Learned estimates of DFT results for real and hypothetical materials (not simulated directly).

* GdSiBO5 (P21/c), oxygen interstitial: ML-hybrid DFT (HSE06) (remark: further charges may be stable) transition level above valence band (0/-1) 2.95 eV